Estimated by a model fitted to DFT

- bulk 2H-MoS2, Si on Mo's site next to Y on Mo's site: ML-predicted HSE06 (remark: shallow levels aren't counted) -1/-2 level, VBM-referenced 0.62 eV
- wurtzite AlN, Mn_Al-Te_N pair: ML-HSE06 energy gain upon Mn_Al(-1) + Te_N(0) → Mn_Al–Te_N(-1) 1.29 eV
- zinc-blende SiGe, nearest-neighbor pair of a V_Si vacancy and a Pd_Ge substitution, an ordered alloy: ML-predicted HSE06 pair binding energy at total charge 0 1.75 eV
- zinc-blende GaSb, one H atom in an interstitial position directly beside an extra N atom between lattice sites: ML-estimated HSE06 binding energy evaluated at the conduction band's bottom 0.79 eV